tetragonal La4 Se3 Sn1 (I4/mmm) / ML-r2SCAN meta-GGA / predicted energy gap: 0.00 eV